Estimates for ideal, clean interfaces

PtAl (110) on a zinc-blende BN (110) substrate was studied in ML-r2SCAN+rVV10 (remark: this method failed a lab check: work of separation), where its work of separation equals 1.6 J/m².